Machine-learning estimates, not calculations

Compound & Space group & Case & Theory & Result \\
\hline
β-Ga2O3 & - & cobalt atom at an interstitial site beside nitrogen replacing an oxygen atom & ML-predicted HSE06 & energy released by the reaction N_O(-1) + Co_i(+2) → N_O–Co_i(+1) 1.33 eV \\
3C-SiC & F-43m & Se-on-Si substitution as a nearest neighbour of the V_Si defect & ML-HSE06 & binding energy when E_F lies at mid-gap 1.38 eV \\
m-HfO2 & - & nearest-neighbor pair of an extra, interstitial nitrogen atom and a Li_i interstitial & ML-HSE06 & binding energy with pair and constituents neutral 3.49 eV \\
wurtzite GaN & P63mc & P on N's site next to Ta on Ga's site & surrogate HSE06 & energy gain upon P_N(0) + Ta_Ga(+1) → P_N–Ta_Ga(+1) 0.18 eV \\
zinc-blende GaAs & - & F on As's site next to W on Ga's site & ML-estimated HSE06 & binding energy (positive if they attract) (between neutral defects) 1.4 eV \\
wurtzite AlN & - & complex of a Cl_N substitution and interstitial Cr & surrogate HSE06 & binding energy (positive if they attract) (between neutral defects) 1.1 eV \\